Formula, Symmetry, Method, Interband ε2 (1 eV)
Bi2PdInB, P4/mmm, ML-r2SCAN, 42.7
LaAu8Ga4, I4/mmm, ML-r2SCAN, 53.6
Lu2NiAg, P4/mmm, ML-r2SCAN, 13.8
La5PdGa2, I4/mcm, ML-r2SCAN, 46.9
HfWGa, Imma, ML-r2SCAN, 33.4
RhPt3Hg5, P-1, ML-r2SCAN, 31.9
Sr6Cu5P, Immm, ML-r2SCAN, 17.2
TaCuP8, P-31c, ML-r2SCAN, 30.5
MnCoPdSn, F-43m, ML-r2SCAN, 4.32
Mn2IrNi, P4/mmm, ML-r2SCAN, 32.9
Mg2AgIn5, I4/mmm, ML-r2SCAN, 62
Hf3AlCoSi3Rh3, I4mm, ML-r2SCAN, 26.9
Sc6AlSe5, C2/m, ML-r2SCAN+rVV10, 9.4
HfNbAg2Ge4, P4mm, ML-r2SCAN, 39.1
ZnGaIn14, Amm2, ML-r2SCAN, 68
CaPd2Ge3, Cmcm, ML-r2SCAN, 35.9